{"compound": "NiNb2Te5", "space_group": "Cmcm", "method": "ML-r2SCAN+rVV10", "predicted band gap [eV]": 0.00}
{"compound": "NbTa2Sb3O15", "space_group": "Cc", "method": "ML-DFT-HSE06", "static permittivity": 21.3}
{"compound": "SnNiAg2O4", "space_group": "P2/m", "system": "(0 1 1) surface plane", "method": "ML-DFT-r2SCAN", "adsorption energy of H by r2SCAN [eV]": -0.40}
{"compound": "P4/ncc Sr3SiO5(110) on P21/c Ba3P14(011)", "method": "ML-r2SCAN+rVV10", "remark": "this method failed a lab check", "work of separation [J/m²]": 0.71}
{"compound": "Hf-terminated SrHfO3(010) (orthorhombic perovskite structure)–Mo(110) interface", "method": "ML-r2SCAN+rVV10 with HSE06 band edges", "electron barrier [eV]": 1.94}
{"compound": "Ca2NbN3", "space_group": "C2/c", "system": "(021) surface, from the bulk band edges", "method": "ML-DFT-HSE06", "ionization energy [eV]": 3.63}
{"compound": "Au impurity in Cu at T = 850 K", "method": "ML-DFT-r2SCAN", "free energy of segregation to grain boundaries [eV]": -0.32}
{"compound": "a-Cu29Y27Zr26B18 (at.%)", "method": "ML-DFT-r2SCAN", "remark": "a learned potential made the glass; the modulus is about 15% above a fully relaxed glass's", "Young's modulus [GPa]": 66}
{"compound": "ZrVSi in contact with ZnSe(110)", "method": "ML-DFT-r2SCAN", "interface energy [J/m²]": 0.07}
{"compound": "Fe8Mg", "space_group": "I4/mmm", "system": "(110) surface", "method": "ML-DFT-r2SCAN", "surface energy [J/m2]": 2.07}
{"compound": "GeF2(100) [P2_12_12_1] on LaOS(110) [Cmce]", "method": "ML-r2SCAN+rVV10", "remark": "this method failed a lab check", "work of separation [J/m²]": 0.84}
{"compound": "ZnV2O6", "space_group": "C2/m", "system": "Fr on Zn's site, in the growth that favours it most", "method": "ML-r2SCAN with HSE06 band edges", "remark": "further charges may be stable", "formation energy with Fermi level in mid gap [eV]": 3.43}
{"compound": "BiGa2O6", "space_group": "P42/mnm", "method": "ML-DFT-r2SCAN", "bulk modulus [GPa]": 179}
{"compound": "PdZn in contact with AlGaN2(10-10)", "method": "ML-DFT-r2SCAN", "interface energy [J/m²]": 2.03}
{"compound": "Ge2H8Cl2CuN4", "space_group": "C2/c", "system": "(100) surface, from the bulk band edges", "method": "ML-DFT-HSE06", "ionization energy [eV]": 5.89}
{"compound": "amorphous Al70Mg26Si4 oxide", "method": "ML-DFT-HSE06", "remark": "a learned potential made the glass", "predicted gap with tail states [eV]": 4.98}
{"compound": "Y3PtGe2", "space_group": "P3m1", "method": "ML-DFT-r2SCAN", "plasma frequency [eV]": 2.42}
{"compound": "W4BiCs5O16", "space_group": "C2/c", "system": "Bi_W defect", "method": "ML-r2SCAN with HSE06 band edges", "remark": "further charges may be stable", "transition level above valence band (0/-1) [eV]": 2.01}
{"compound": "ordered Mg0.4375Cd0.0625Hg0.5S", "space_group": "P4/mbm", "method": "an ML model of an optimally tuned hybrid with spin-orbit coupling", "predicted band gap [eV]": 2.30}
{"compound": "MoSrO4", "space_group": "P2_1/c", "system": "(0 0 1) surface plane, from the bulk band edges", "method": "ML-DFT-r2SCAN", "ionization energy [eV]": 7.82}
{"compound": "ordered In0.75Al0.25N", "space_group": "Cm", "system": "N_Al defect", "method": "ML-DD-RSH-CAM", "remark": "further charges may be stable", "transition level above valence band (0/-1) [eV]": 1.79}
{"compound": "ErScSeS2", "space_group": "P3m1", "method": "ML-DFT-r2SCAN", "shear modulus [GPa]": 22.4}
{"compound": "In0.8125Ga0.1875As/GaAs0.625Sb0.375 on AlAs0.6875Sb0.3125(001)", "method": "ML-HSE06 + SOC", "remark": "this method failed a lab check", "electron barrier from the first layer into the second [eV]": 0.54}
{"compound": "Ti2AlC(0001) [P6_3/mmc] on LuN(100) [Fm-3m]", "method": "ML-r2SCAN+rVV10", "remark": "this method failed a lab check", "work of separation [J/m²]": 2.38}